Predictions of a model fitted to DFT for materials that may not exist (not simulated directly):

Compound; Symmetry; Case; Functional; Remark; Result
Co₉Fe₃Zr₂Ge₄; P3m1; -; ML-r2SCAN; -; bulk modulus B_0 184 GPa
Y₂Ba₃S₆; I4/mmm; -; ML-HSE06; -; predicted electronic band gap 2.34 eV
Sr₇CrB₆O₁₈; Cmcm; -; ML-HSE06; -; predicted electronic band gap 2.59 eV
Ag (silver); Fm3̄m; dilute limit of Cu doping; ML-r2SCAN; -; ΔH_sol (elemental solute reference) 0.42 eV
Ni(111) contact to 1L-WSe₂; -; -; ML-r²SCAN+rVV10; -; unrelaxed W_sep 1.07 J/m^2
ScNb2V2O6; P2/m; -; ML-r²SCAN+U+rVV10; -; enthalpy of formation -2.64 eV atom⁻¹
CrN₂ (chromium dinitride); P6₃/mmc; Pd substitutional on N (PdN); ML-HSE06; further charges may be stable; transition level ε(+1/0) measured from the VBM 0.48 eV
SrY2GaHf; P4/nmm; -; ML-r2SCAN; -; bulk modulus B_0 42.5 GPa
Co₅Sr₂P₅O₂₁; P1̄; -; ML-r²SCAN+U; -; shear modulus μ 43.9 GPa
Ag₆SiO₈S; I4₁/amd; Co substitutional on Si (CoSi); an ML model of the study of a defect (r²SCAN, against HSE06's band edges); further charges may be stable; E_form (mid-gap Fermi level, growth conditions favoring the defect) 1.40 eV
La9Fe4Ga5; I4/mmm; -; ML-r2SCAN; -; bulk modulus B_0 48.2 GPa
GaRb₆Sb₃ (101̄); P2₁/m; -; ML-r²SCAN+rVV10; -; ionization energy 2.08 eV
Ni(Hg) alloy at 800 K; -; -; ML-r2SCAN; -; free energy of grain boundary segregation -0.79 eV
amorphous Ag78Sc18Si4 oxide; -; -; an ML model of a learned potential; -; mass density ρ_m 4.46 g/cm^3
amorphous Ta67Al33 oxide; -; -; ML-r²SCAN+rVV10; a learned potential made the glass; energy of formation ΔE_f -3.07 eV atom⁻¹
LaNbS₆Te; P1̄; -; ML-r2SCAN; -; static k value 15.3